Compound  Space group  System  Functional  Remark  Result
Be<sub>2</sub>SeTe  P6<sub>3</sub>mc, No. 186  -  ML-HSEsol  -  estimated band gap 2.91 eV
Na<sub>2</sub>HgGeTe<sub>4</sub>  I-4, No. 82  Te<sub>Na</sub> defect  ML-r2SCAN+rVV10 with HSE06 band edges  further charges may be stable  transition level above valence band (0/-1) 0.91 eV
In<sub>3</sub>AlO<sub>6</sub>  Cmc2<sub>1</sub>, No. 36  Va<sub>In</sub> defect, in the growth that favours it most  ML-r2SCAN with HSE06 band edges  further charges may be stable  formation energy with Fermi level in mid gap 4.98 eV
Na4Y3BiS8  R-3m  -  ML-r²SCAN  -  formation energy -1.84 eV/atom